{"formula": "N10H8O6Zn", "sg": "No. 15", "xc": "ML-r2SCAN+rVV10", "shear wave velocity [km/s]": 2.42}
{"formula": "MgZnS2", "sg": "No. 62", "xc": "ML-r2SCAN+rVV10", "shear wave velocity [km/s]": 2.61}
{"formula": "Sc3Ir4Al4", "sg": "I-43m", "xc": "ML-r2SCAN", "shear wave velocity [km/s]": 2.00}
{"formula": "Sc2IrCu", "sg": "No. 123", "xc": "ML-r2SCAN", "shear wave velocity [km/s]": 2.53}
{"formula": "Be4Ga2Te3S4", "sg": "No. 2", "xc": "ML-r2SCAN", "shear wave velocity [km/s]": 2.93}
{"formula": "VSi", "sg": "No. 65", "xc": "ML-r2SCAN", "shear wave velocity [km/s]": 4.78}
{"formula": "ScIn(VO4)2", "sg": "No. 119", "xc": "ML-r2SCAN", "shear wave velocity [km/s]": 3.53}
{"formula": "Ag2W2O7", "sg": "P-1", "xc": "ML-r2SCAN", "shear wave velocity [km/s]": 1.80}
{"formula": "VS6Sb", "sg": "No. 123", "xc": "ML-r2SCAN", "shear wave velocity [km/s]": 2.21}
{"formula": "Ta2NS", "sg": "No. 194", "xc": "ML-r2SCAN", "shear wave velocity [km/s]": 3.13}
{"formula": "Sr2Pt3O8", "sg": "No. 12", "xc": "ML-r2SCAN", "shear wave velocity [km/s]": 2.23}
{"formula": "MgZnIn3Ni4Ag3Pd4", "sg": "No. 38", "xc": "ML-r2SCAN", "shear wave velocity [km/s]": 2.08}
{"formula": "Hf3NbN", "sg": "No. 12", "xc": "ML-r2SCAN", "shear wave velocity [km/s]": 2.43}
{"formula": "Sc4Au3Ga", "sg": "No. 166", "xc": "ML-r2SCAN", "shear wave velocity [km/s]": 2.01}
{"formula": "cubic perovskite rubidium strontium fluoride", "xc": "ML-r2SCAN", "shear wave velocity [km/s]": 2.33}
{"formula": "TaZn", "sg": "Cmme", "xc": "ML-r2SCAN", "shear wave velocity [km/s]": 2.29}